Estimated by a model fitted to DFT

Fddd TiGe2(001) on P4/nmm SrHBr(001) by ML-r2SCAN+rVV10 (remark: this method failed a lab check: work of separation) => work per unit area to separate the interface into two free surfaces 0.41 J/m²
Ti₃O(101̄0) (P3̄1c)/AuSn(101̄0) (P6₃/mmc) interface by ML-r2SCAN+rVV10 => work per unit area to separate the interface into two free surfaces 2.84 J/m²
Fd-3m LaMg2(110) on Fm-3m Rh(100) by ML-r2SCAN+rVV10 => work per unit area to separate the interface into two free surfaces 4.1 J/m²
Zr₂Ni(101) (I4/mcm)/MgTi₂O₅(110) (Cmcm) interface by ML-r2SCAN+rVV10 (remark: this method failed a lab check: work of separation) => work per unit area to separate the interface into two free surfaces 1.93 J/m²
Cmcm TiSi2(021) on P63/mmc Hf(10-11) by ML-r2SCAN+rVV10 => work per unit area to separate the interface into two free surfaces 4.2 J/m²
Ti₃O(0001) (P3̄1c)/Rh₂P(111) (Fm3̄m) interface by ML-r2SCAN+rVV10 => work per unit area to separate the interface into two free surfaces 4.5 J/m²
Pt₃Ge(101) (I4/mcm)/WN(101̄0) (P6̄m2) interface by ML-r2SCAN+rVV10 => work per unit area to separate the interface into two free surfaces 1.48 J/m²
CoGa₃(111) (P4₂/mnm)/TaB₂(101̄1) (P6/mmm) interface by ML-r2SCAN+rVV10 => work per unit area to separate the interface into two free surfaces 2.16 J/m²
ZrGeTe₄(010) (Cmc2₁)/CuInS₂(110) (I4̄2d) interface by ML-r2SCAN+rVV10 => work per unit area to separate the interface into two free surfaces 0.35 J/m²
Ba₃MgNb₂O₉(112̄0) (P3̄m1)/K₃AuO(110) (Pm3̄m) interface by ML-r2SCAN+rVV10 => work per unit area to separate the interface into two free surfaces 0.85 J/m²
TaRu(110) (P4/mmm)/BaNb₄O₆(001) (P4/mmm) interface by ML-r2SCAN+rVV10 => work per unit area to separate the interface into two free surfaces 2.39 J/m²
SrAgP(101̄4) (P6₃/mmc)/ZnAs(001) (Pbca) interface by ML-r2SCAN+rVV10 => work per unit area to separate the interface into two free surfaces 0.8 J/m²
Re(0001) (P6₃/mmc)/PaIr₃(100) (Pm3̄m) interface by ML-r2SCAN+rVV10 => work per unit area to separate the interface into two free surfaces 5.04 J/m²
LaRh(001) (Cmcm)/Ru₅Si₃(110) (Pbam) interface by ML-r2SCAN+rVV10 => work per unit area to separate the interface into two free surfaces 3.36 J/m²
In(110) (I4/mmm)/Zr₂Ni(101) (I4/mcm) interface by ML-r2SCAN+rVV10 => work per unit area to separate the interface into two free surfaces 2.63 J/m²
Co(101̄0) (P6₃/mmc)/MoS₂(0001) (P6₃/mmc) interface by ML-r2SCAN+rVV10 (remark: this method failed a lab check: work of separation) => work per unit area to separate the interface into two free surfaces 1.15 J/m²
Ni₃Se₂(101̄1) (R32)/ThN(100) (Fm3̄m) interface by ML-r2SCAN+rVV10 => work per unit area to separate the interface into two free surfaces 2.04 J/m²
P63/mmc Zn(0001) on Pm-3m ThTe(111) by ML-r2SCAN+rVV10 => work per unit area to separate the interface into two free surfaces 1.79 J/m²
HfSi₂(010) (Cmcm)/Nb₃Ge(100) (Pm3̄n) interface by ML-r2SCAN+rVV10 => work per unit area to separate the interface into two free surfaces 4.27 J/m²
V₈N(110) (P4₂/mnm)/VFeSb(110) (F4̄3m) interface by ML-r2SCAN+rVV10 (remark: this method failed a lab check: work of separation) => work per unit area to separate the interface into two free surfaces 3.73 J/m²
Cu₃NbS₄(110) (P4̄3m)/LaAlO₃(110) (Pm3̄m) interface by ML-r2SCAN+rVV10 => work per unit area to separate the interface into two free surfaces 1.14 J/m²
Pb(001) on top of MoSi₂(001) by ML-r2SCAN+rVV10 (remark: this method has passed no lab check, and failed one on pairs that react) => reversible work per unit area to separate the interface into two free surfaces 1.42 J/m²
Pnma PtSi(100) on Fm-3m Fe3Al(100) by ML-r2SCAN+rVV10 => work per unit area to separate the interface into two free surfaces 3.97 J/m²
Fd-3m Si(100) on I-4 ZnIn2Se4(001) by ML-r2SCAN+rVV10 => work per unit area to separate the interface into two free surfaces 1.51 J/m²